Estimated by a model fitted to DFT

{"compound": "baddeleyite-type HfO2", "system": "Ta at a Hf site next to Ti replacing a Hf atom", "method": "estimated HSE06", "remark": "shallow levels aren't counted", "ε(-1/-2) referenced to the valence band edge [eV]": 5.28}